Estimated by a model fitted to DFT

4H-SiC, pair made of Ga replacing C and a Ni interstitial defect
functional: ML-predicted hybrid DFT (HSE06)
binding energy (positive if they attract) (Ga_C(0) + Ni_i(0) → Ga_C–Ni_i(0)): 1.13 eV

rutile GeO<sub>2</sub>, pair made of Mg replacing Ge and Y replacing Ge
functional: ML-hybrid DFT (HSE06)
binding energy (positive if they attract) (Mg_Ge(0) + Y_Ge(-1) → Mg_Ge–Y_Ge(-1)): 0.97 eV

ZB InP, pair made of W replacing In and Zr replacing In
functional: ML-predicted hybrid DFT (HSE06)
binding energy (positive if they attract) (W_In(+1) + Zr_In(+1) → W_In–Zr_In(+2)): -0.14 eV

o-HfO<sub>2</sub> (space group Pca2<sub>1</sub>), pair made of a Hf vacancy and a N interstitial defect
functional: ML-hybrid DFT (HSE06)
binding energy (positive if they attract) (v_Hf(-4) + N_i(+1) → v_Hf–N_i(-3)): 2.59 eV

InGaZnO<sub>4</sub> (space group P2/m), pair made of Ta replacing Zn and a Cr interstitial defect, modeled as an ordered alloy
functional: ML-predicted hybrid DFT (HSE06)
binding energy (positive if they attract) (Ta_Zn(+3) + Cr_i(+1) → Ta_Zn–Cr_i(+4)): -0.91 eV

zinc-blende SiGe, pair made of N replacing Si and a Ge vacancy, modeled as an ordered alloy
functional: ML-predicted hybrid DFT (HSE06)
binding energy (positive if they attract) (between neutral defects): 1.68 eV

c-Si, pair made of a substitutional Br dopant and a substitutional In dopant
functional: estimated hybrid DFT (HSE06)
binding energy (positive if they attract) (Fermi level at the conduction band's bottom): 1.15 eV

sinoite (Si<sub>2</sub>N<sub>2</sub>O), pair made of Cl replacing O and a Si vacancy
functional: estimated hybrid DFT (HSE06)
binding energy (positive if they attract) (Cl_O(+1) + v_Si(0) → Cl_O–v_Si(+1)): 3.59 eV

HfZrO<sub>4</sub> (space group Pc), pair made of As replacing Hf and Ta replacing Zr, modeled as an ordered alloy
functional: ML-estimated hybrid DFT (HSE06)
binding energy (positive if they attract) (As_Hf(-3) + Ta_Zr(0) → As_Hf–Ta_Zr(-3)): 0.41 eV

zinc-blende AlAs (space group F-43m), C on As's site next to interstitial Na
functional: surrogate hybrid DFT (HSE06)
binding energy (positive if they attract) (C_As(-1) + Na_i(+1) → C_As–Na_i(0)): 0.39 eV

A-La<sub>2</sub>O<sub>3</sub>, pair made of P replacing La and a H interstitial defect
functional: ML-hybrid DFT (HSE06)
binding energy (positive if they attract) (P_La(+2) + H_i(-1) → P_La–H_i(+1)): 1.51 eV

rutile TiO<sub>2</sub>, pair made of B replacing Ti and Si replacing Ti
functional: surrogate hybrid DFT (HSE06)
binding energy (positive if they attract) (B_Ti(0) + Si_Ti(0) → B_Ti–Si_Ti(0)): 0.26 eV